Estimated by a model fitted to DFT

Formula & Symmetry & System & Method & Binding energy (positive if they attract) (P_Si(+1) + S_C(+2) + e⁻ → P_Si–S_C(+2)) [eV] \\
\hline
3C-SiC & F-43m & P on Si's site next to S on C's site & ML-predicted HSE06 & -0.81 \\